Rough figures, taken from calculations and perturbed at random.

Density functional theory with approximate dielectric-dependent hybrid + SOC puts the VBM of Sr₀.₅Pb₀.₅Zr₀.₂₅Ge₀.₇₅O₃ relative to PbTiO₃ for Sr0.5Pb0.5Zr0.25Ge0.75O3/PbTiO3 on Sr0.5Pb0.5Zr0.25Ge0.75O3(001) at -0.24 eV.
The entry for the Ge₀.₈₁₂₅Si₀.₁₈₇₅–Ge heterointerface, (001) orientation, at the in-plane lattice constant of Si₀.₂₅Ge₀.₇₅ records the approximate HSE06 + SOC VBM of Si₀.₁₈₇₅Ge₀.₈₁₂₅ relative to Ge as -0.24 eV.
The approximate HSE06 + SOC result for the VBM of ZnS₀.₂₅Se₀.₁₂₅Te₀.₆₂₅ relative to ZnSe₀.₄₃₇₅Te₀.₅₆₂₅ of ZnS0.25Se0.125Te0.625/ZnSe0.4375Te0.5625 on InP(001) is -0.03 eV.
Modelling the InP₀.₁₈₇₅As₀.₈₁₂₅–Al₀.₁₈₇₅In₀.₈₁₂₅As heterointerface, (001) orientation, at the in-plane lattice constant of InAs₀.₈₁₂₅P₀.₁₈₇₅ with approximate HSE06 + SOC, one finds that the VBM of InAs₀.₈₁₂₅P₀.₁₈₇₅ relative to In₀.₈₁₂₅Al₀.₁₈₇₅As is 0.2 eV.
The approximate HSE06 + SOC VBM of In₀.₅Ga₀.₅P relative to Hg₀.₄₃₇₅Zn₀.₅₆₂₅S₀.₉₃₇₅Te₀.₀₆₂₅ for the Ga₀.₅In₀.₅P–Hg₀.₄₃₇₅Zn₀.₅₆₂₅S₀.₉₃₇₅Te₀.₀₆₂₅ heterointerface, (110) orientation, at the in-plane lattice constant of Ge is 0.10 eV.
Here the VBM of In₀.₅₆₂₅Al₀.₄₃₇₅As relative to AlAs₀.₃₁₂₅Sb₀.₆₈₇₅ for the Al₀.₄₃₇₅In₀.₅₆₂₅As–AlSb₀.₆₈₇₅As₀.₃₁₂₅ heterointerface, (001) orientation, at the in-plane lattice constant of InP is given by approximate HSE06 + SOC as about -0.47 eV.
Our approximate HSE06 + SOC estimate of the VBM of In₀.₀₆₂₅Al₀.₆₂₅Ga₀.₃₁₂₅N relative to GaN for the In₀.₀₆₂₅Al₀.₆₂₅Ga₀.₃₁₂₅N–GaN heterointerface, (0001) orientation, at the in-plane lattice constant of GaN (remark: this method failed a lab check: barrier for holes) is about -0.5 eV.
With approximate HSE06 + SOC, the VBM of Hg₀.₁₈₇₅Mg₀.₈₁₂₅Se relative to GaAs₀.₇₅Sb₀.₂₅ for the Mg₀.₈₁₂₅Hg₀.₁₈₇₅Se–GaSb₀.₂₅As₀.₇₅ heterointerface, (110) orientation, at the in-plane lattice constant of InP is -1.6 eV.
In this work, the VBM of PbSn₀.₅Ti₀.₅O₃ relative to La₀.₅Bi₀.₅ScO₃ for the PbTi₀.₅Sn₀.₅O₃–Bi₀.₅La₀.₅ScO₃ heterointerface, (001) orientation, at the in-plane lattice constant of KSbO₃ at the approximate dielectric-dependent hybrid + SOC level is 0.00 eV.
System: the Ga₀.₀₆₂₅In₀.₉₃₇₅P–In₀.₉₃₇₅Al₀.₀₆₂₅As₀.₅P₀.₅ heterointerface, (001) orientation, at the in-plane lattice constant of InP; functional: approximate HSE06 + SOC; VBM of In₀.₉₃₇₅Ga₀.₀₆₂₅P relative to In₀.₉₃₇₅Al₀.₀₆₂₅As₀.₅P₀.₅: about -0.4 eV.
For the ZnSe₀.₆₂₅S₀.₃₇₅–Al₀.₉₃₇₅In₀.₀₆₂₅As heterointerface, (110) orientation, at the in-plane lattice constant of GaAs, we find the approximate HSE06 + SOC VBM of ZnS₀.₃₇₅Se₀.₆₂₅ relative to In₀.₀₆₂₅Al₀.₉₃₇₅As to be about -0.86 eV.
Approximate HSE06 + SOC predicts the VBM of In₀.₃₇₅Al₀.₆₂₅Sb relative to InAs₀.₅₆₂₅Sb₀.₄₃₇₅ for the Al₀.₆₂₅In₀.₃₇₅Sb–InSb₀.₄₃₇₅As₀.₅₆₂₅ heterointerface, (001) orientation, at the in-plane lattice constant of In₀.₅₆₂₅Ga₀.₄₃₇₅Sb (remark: a layer has next to no gap) to be -0.1 eV.
